Machine-learning estimates, not calculations

Vanadium interstitial migration in zircon-type HfSiO4 (+5 charge state) was studied in ML-predicted HSE, where its migration barrier equals 1.08 eV.
The +3 state of As in interstitial configuration in 3C-SiC was studied in ML-predicted r2SCAN, where its long-range migration barrier equals 3.3 eV.
Within ML-estimated r2SCAN, the 0 state of N atom at an interstitial site in SnO (tetragonal) is found to have a diffusion barrier of 1.3 eV.
Within ML-predicted HSE06, interstitially diffusing Br, q = -1 in Si (diamond-cubic) is found to have a rate-limiting migration barrier of 1.21 eV.
Interstitial chromium diffusion in GaN (P63mc) (wurtzite, charge +4) was studied in ML-estimated r2SCAN, where its migration barrier equals 1.72 eV.
Within surrogate r2SCAN, the -2 state of C_i in Si2N2O (Cmc21) (orthorhombic) is found to have an activation energy for migration of 2.12 eV.
B-site Ba with an adjacent B vacancy, q = -4 in BN (F-43m) (zinc-blende) was studied in ML-estimated r2SCAN, where its migration enthalpy equals 3.9 eV.
Interstitial Y, q = +3 in zinc-blende CdTe was studied in ML-predicted r2SCAN, where its rate-limiting migration barrier equals 1.04 eV.
Within ML-r2SCAN, Cr on the N site paired with a N vacancy in TaN (WC-type) is found to have a hopping barrier for long-range diffusion of 4.83 eV.
Within estimated HSE06, the -2 state of Ni(Ga) diffusing via V(Ga) in β-Ga2O3 is found to have a migration barrier of 2.49 eV.
Within ML-r2SCAN, S atom at an interstitial site in the -2 charge state in LaAlO3 (rhombohedral) is found to have a migration barrier of 1.32 eV.
Within ML-r2SCAN, vacancy-mediated iron diffusion in HfO2 (P21/c) (monoclinic, on Hf's site, paired with a vacancy of Hf, charge 0) is found to have a diffusion barrier of 3.21 eV.
The -4 state of Sr_In bound to a nearest-neighbour In vacancy in bixbyite In2O3 was studied in ML-predicted r2SCAN, where its hopping barrier for long-range diffusion equals 2.39 eV.
Within ML-r2SCAN, W migration by the vacancy mechanism in ZnSe (F-43m) (zinc-blende, on Zn's site, paired with a vacancy of Zn, charge +2) is found to have a migration barrier of 1.96 eV.
The interstitial He atom in rock-salt TiN was studied in ML-r2SCAN, where its kinetic barrier to long-range diffusion equals 0.82 eV.
Within ML-predicted r2SCAN, interstitial Ge [0] in AlAs (zinc-blende) is found to have a rate-limiting migration barrier of 0.94 eV.
Bi atom at an interstitial site, q = +2 in ZnTe (zinc-blende) was studied in estimated r2SCAN, where its migration barrier equals 1.23 eV.
Ni(Zn) diffusing via V(Zn) with charge 0 in wurtzite ZnO was studied in ML-estimated HSE06, where its migration barrier equals 1.37 eV.
Interstitially diffusing Ar carrying total charge 0 in GaSb (F-43m) (zinc-blende) was studied in ML-r2SCAN, where its rate-limiting migration barrier equals 0.98 eV.
Interstitially diffusing F in TiSi2 (C54) was studied in ML-r2SCAN, where its migration barrier equals 0.93 eV.
Within estimated r2SCAN, Mn in interstitial configuration in charge state +2 in GaP (zinc-blende) is found to have a migration enthalpy of 0.92 eV.
Within ML-estimated r2SCAN, Ta-site P with an adjacent Ta vacancy in Ta (bcc) is found to have a migration barrier of 1.23 eV.
Vacancy-mediated Ge_Be (V_Be partner) in charge state -2 in BeO (wurtzite) was studied in ML-predicted HSE06, where its diffusion barrier equals 2.27 eV.
Within ML-r2SCAN, interstitial Ti, q = +4 in ZnS (F-43m) (zinc-blende) is found to have a migration energy of 1.9 eV.